# Neural-network predictions for possibly hypothetical materials

[ML-DFT (r2SCAN)] a-Al2O3/Zr3Y interface (remark: a learned potential made the glass; this method failed a lab check): effective work function (EWF) = 3.51 eV
[ML-DFT (r2SCAN)] a-ZrO2/crystalline MoAlC2 interface (remark: a learned potential made the glass; this method failed a lab check): effective work function (EWF) = 3.83 eV
[ML-DFT (r2SCAN)] a-SiO2/Sb3Ni interface (remark: a learned potential made the glass; this method failed a lab check): effective work function (EWF) = 4.42 eV
[ML-DFT (r2SCAN)] largely disordered RuSc on amorphous HfO2 (remark: a learned potential made the glass; this method failed a lab check): effective work function (EWF) = 3.62 eV
[ML-DFT (r2SCAN)] a-Al2O3/crystalline Ir3Al interface (remark: a learned potential made the glass; this method failed a lab check): effective work function (EWF) = 4.91 eV
[ML-DFT (r2SCAN)] crystalline W3Al on amorphous ZrO2 (remark: a learned potential made the glass; this method failed a lab check): effective work function (EWF) = 3.93 eV
[ML-DFT (r2SCAN)] a-SiO2/TiY interface (remark: a learned potential made the glass; this method failed a lab check): effective work function (EWF) = 3.15 eV
[ML-DFT (r2SCAN)] a-Al2O3/FePd interface (remark: a learned potential made the glass; this method failed a lab check): effective work function (EWF) = 4.79 eV